* Bi2S3(100) (Pnma)/SnWO4(010) (Pnna) interface: ML-r2SCAN+rVV10 with HSE06 band edges valence band offset ΔE_v (positive if lower in the substrate) -0.6 eV
* C2/c V2Se9(110) on F-43m GaN(110): ML-r2SCAN+rVV10 with HSE06 band edges valence band offset ΔE_v (positive if lower in the substrate) 1.0 eV
* CsF(110) (Fm-3m)/LaSb5O12(10-14) (R-3m) interface: ML-r2SCAN+rVV10 with HSE06 band edges valence band offset ΔE_v (positive if lower in the substrate) -0.9 eV
* BaTe(100) (Fm-3m)/SiC(110) (F-43m) interface: ML-r2SCAN+rVV10 with HSE06 band edges valence band offset ΔE_v (positive if lower in the substrate) 0.3 eV
* Cmc21 K2Se3(110) on Pnma Ca2Sn(101): ML-r2SCAN+rVV10 with HSE06 band edges valence band offset ΔE_v (positive if lower in the substrate) -1.3 eV
* InSe(0001) (P-6m2)/BiCuS2(100) (Pnma) interface: ML-r2SCAN+rVV10 with HSE06 band edges valence band offset ΔE_v (positive if lower in the substrate) -0.5 eV
* Ba3As14(011) (P21/c)/Ag2BaGeS4(100) (I-42m) interface: ML-r2SCAN+rVV10 with HSE06 band edges valence band offset ΔE_v (positive if lower in the substrate) -0.3 eV
* Sn2S3(101) (Pnma)/NbBO4(110) (I41/amd) interface: ML-r2SCAN+rVV10 with HSE06 band edges valence band offset ΔE_v (positive if lower in the substrate) 3.6 eV
* SrBi2O4(100) (C2/m)/GaN(100) (Fm-3m) interface: ML-r2SCAN+rVV10 with HSE06 band edges valence band offset ΔE_v (positive if lower in the substrate) -1.0 eV
* ZnAl2Se4(001) (I-4)/Ge(111) (Fd-3m) interface: ML-r2SCAN+rVV10 with HSE06 band edges valence band offset ΔE_v (positive if lower in the substrate) -1.7 eV
* Sb2Te2Se(0001) (R-3m)/Zr3GeO8(001) (I-42m) interface: ML-r2SCAN+rVV10 with HSE06 band edges valence band offset ΔE_v (positive if lower in the substrate) 3.8 eV
* Ag2GeS3(010) (Cmc21)/MgSe2(100) (Pa-3) interface: ML-r2SCAN+rVV10 with HSE06 band edges valence band offset ΔE_v (positive if lower in the substrate) 0.2 eV
* Pnnm RuP2(010) on R-3m Sr3P2O8(0001): ML-r2SCAN+rVV10 with HSE06 band edges valence band offset ΔE_v (positive if lower in the substrate) 0.1 eV
* Fm-3m AgBr(110) on I4/mmm Ba3In2O6(001), fit 2: ML-r2SCAN+rVV10 with HSE06 band edges valence band offset ΔE_v (positive if lower in the substrate) 0.7 eV
* Ca2ZnN2(110) (I4/mmm)/SnS2(0001) (P-3m1) interface: ML-r2SCAN+rVV10 with HSE06 band edges valence band offset ΔE_v (positive if lower in the substrate) 1.6 eV
* F-43m AlP(110) on Pnma GeSe(100): ML-r2SCAN+rVV10 with HSE06 band edges valence band offset ΔE_v (positive if lower in the substrate) -0.8 eV
* I4/mmm Ba2SnO4(001) on F-43m GaAs(100), fit 2: ML-r2SCAN+rVV10 with HSE06 band edges valence band offset ΔE_v (positive if lower in the substrate) -2.9 eV
* Cu2ZnSnSe4(100) (I-4)/ZnAl2O4(100) (Fd-3m) interface: ML-r2SCAN+rVV10 with HSE06 band edges valence band offset ΔE_v (positive if lower in the substrate) 3.5 eV
* Ga2Se3(010) (Cc)/Al5C3N(0001) (P63/mmc) interface: ML-r2SCAN+rVV10 with HSE06 band edges valence band offset ΔE_v (positive if lower in the substrate) -0.2 eV
* Cmce Bi2TeO6(010) on R-3m SrUO4(11-20): ML-r2SCAN+rVV10 with HSE06 band edges valence band offset ΔE_v (positive if lower in the substrate) 0.2 eV
* Li3PO4(110) (Pnma)/ZnSiN2(100) (Pna21) interface, fit 4: ML-r2SCAN+rVV10 with HSE06 band edges valence band offset ΔE_v (positive if lower in the substrate) -2.2 eV
* PbS(110) (Fm-3m)/Ca2PI(10-14) (R-3m) interface: ML-r2SCAN+rVV10 with HSE06 band edges valence band offset ΔE_v (positive if lower in the substrate) 0.3 eV
* Co3O4(110) (Fd-3m)/GaN(10-10) (P63mc) interface: ML-r2SCAN+rVV10 with HSE06 band edges valence band offset ΔE_v (positive if lower in the substrate) -0.3 eV
* I4/mmm Ba2HfS4(001) on Pca21 ZrO2(100): ML-r2SCAN+rVV10 with HSE06 band edges valence band offset ΔE_v (positive if lower in the substrate) 2.0 eV